Estimated by a model fitted to DFT

- P63/mmc NiAs(10-10) on F-43m BeSe(110): estimated r2SCAN+rVV10 (remark: this method failed a lab check: work of separation) W$_{sep}$ 0.97 J m-2